Properties predicted by machine learning for materials that may not exist (not calculations)

compound, theory, interface energy [J/m²]
RhGe on GaP(001), ML-DFT (r2SCAN), 1.01
CrGe/GaN(101̄0) stack, ML-DFT (r2SCAN), 2.03
Zr₃Ir/Ga₂AsSb(110) stack, ML-DFT (r2SCAN), -0.31
TaSi₂/GaSb(110) stack, ML-DFT (r2SCAN), 1.53